orthorhombic AlMgRuSc (Pmmm) / ML-r2SCAN / interband ε2 (5 eV): 8.0
hexagonal W3Ir6Co3Zr4 (P63/mmc) / ML-r2SCAN / mean sound speed: 3.0 km/s
Sr2SmNi2TaO8 (P4/mmm) / ML-r2SCAN / electron mass (in the ab plane): 0.5 m_e
monoclinic In6TiO16P2 (C2) / ML-r2SCAN / highest polar longitudinal frequency: 1123 cm-1
Ca3Cu2Zn2As4 (P-3m1), Y on Cu's site, in the growth that favours it most / ML-r2SCAN with HSE06 band edges (remark: further charges may be stable) / formation energy with Fermi level at valence band top (charge 0): 3.6 eV
tetragonal NaKS (P4/nmm), calculated at 300 K / ML-r2SCAN+rVV10 / median speed (heat carriers): 2.5 km/s
trigonal Mo2AlRbS8 (P-3m1) / ML-r2SCAN shifted to the HSE06 gap / birefringence at 589 nm: 0.17
amorphous Hf63Lu16Ga12Sc9 oxide / ML-r2SCAN with HSE06's shift (remark: a learned potential made the glass; this method failed a lab check) / refractive index at 633 nm: 2.04
triclinic C10H7Br2NO2 (P-1) / ML-r2SCAN+rVV10 shifted to the HSE06 gap / refractive index at 589 nm: 1.9
hexagonal Pd6V2Al (P6/mmm) / ML-r2SCAN / interband ε2 (1 eV): 43
BaPd2GaAl (P4/nmm) / ML-r2SCAN / longitudinal sound speed: 3.7 km/s
tetragonal CuPtRhNb (I-4m2) / ML-r2SCAN / reflectance (550 nm): 56 %
rhombohedral NpZn2NaO6 (R3) / ML-r2SCAN with spin–orbit coupling / conduction spin splitting: 14 meV
monoclinic MoVTi3 (P21/m) / ML-r2SCAN / elastic constant (C33): 206 GPa
hexagonal Al3PtSr3Ge2 (P-62m) / ML-r2SCAN / interband ε2 (1.25 eV): 20
triclinic C16H12Cl2HgN4O2 (P-1) / ML-r2SCAN+rVV10 shifted to the HSE06 gap / onset of direct absorption at 10 per μm: 3.6 eV